Surrogate-model predictions

HfO2 [Pca21], Lu on Hf's site next to a vacancy of O | ML-estimated HSE06 (remark: shallow levels aren't counted) | (0/-1) charge transition level above the VBM: 4.37 eV